{"compound": "Co-Nb-Al compound Co2NbAl", "space_group": "Fm-3m", "system": "(111)-oriented surface", "method": "ML-r2SCAN meta-GGA", "workfunction [eV]": 4.6}
{"compound": "Ti-Zn-Sn compound Ti4ZnSn7", "space_group": "P-1", "system": "(20-1)-oriented surface", "method": "ML-r2SCAN meta-GGA", "workfunction [eV]": 4.3}